Surrogate-model predictions

hafnium oxide (HfO2) in Pca21, Li_i–Lu_Hf pair by ML-HSE06 (remark: shallow levels aren't counted) => transition level above valence band (0/-2) 5.61 eV